Approximate values: calculated results with some random noise added.

The value we adopt for the approximate DFT (r2SCAN) migration energy along [0 0 1] of vanadium migration by the interstitial mechanism in ZrSiO4 (I41/amd, zircon-type, charge +2, unpaired electrons: 3) is about 0.80 eV.
Entry for interstitial Sn (Sn_i) diffusion in bulk 2H-WSe2 (P63/mmc, doubly positive) (remark: r2SCAN's barrier changed by -0.26 eV from the smaller supercell to the larger, so it may not be converged in the cell's size): approximate hybrid DFT (HSE06) migration barrier in the (0 0 1) plane = 0.9 eV.
System: vacancy-assisted diffusion of substitutional Ti on Ta sites in rock-salt TaC (Fm-3m) (remark: The lowest form has the vacancy as far from the guest as the definition allows, so they may repel, and be kept together only by the definition); functional: approximate DFT (r2SCAN); migration barrier for 3D percolation: 4.80 eV.
Estimated migration barrier in the (0 0 1) plane for interstitial Au (Au_i) diffusion in hexagonal La2O3 (P-3m1, singly positive) (approximate hybrid DFT (HSE06)): about 0.49 eV.
Property: migration barrier for 3D percolation; system: vacancy-assisted diffusion of substitutional P on N sites in rock-salt ZrN (Fm-3m); approximate DFT (r2SCAN) value: about 3.7 eV.
Checked the approximate DFT (r2SCAN) migration barrier for 3D percolation for interstitial N (N_i) diffusion in zinc-blende BAs (F-43m, singly negative) and got 1.4 eV.
We consider interstitial N (N_i) diffusion in hexagonal La2O3 (P-3m1, triply positive), for which the approximate hybrid DFT (HSE06) migration barrier in the (0 0 1) plane is about 0.38 eV.
This section concerns vacancy-assisted diffusion of substitutional Al on Ta sites in WC-type TaN (P-6m2) (remark: 2 of the search's elastic bands or relaxations gave no result, which could hide a lower path), whose migration barrier in the (0 0 1) plane in approximate DFT (r2SCAN) is 3.57 eV.
For interstitial Br (Br_i) diffusion in corundum Al2O3 (R-3c, singly negative), we find the approximate DFT (r2SCAN) migration barrier for 3D percolation to be about 1.54 eV.
At the approximate DFT (r2SCAN) level, the migration energy along [1 0 0] for vacancy-assisted diffusion of substitutional N on O sites in zircon-type HfSiO4 (I41/amd, singly positive) (remark: In r2SCAN a form with the empty site further from the guest, or the host further rearranged, lies up to 0.4 eV below the lowest compact form) is 2.0 eV.
Checked the approximate DFT (r2SCAN) migration barrier in the (0 0 1) plane for Zn migration by the vacancy mechanism in Co (P63/mmc, hcp, on Co's site, paired with a vacancy of Co) and got 0.63 eV.
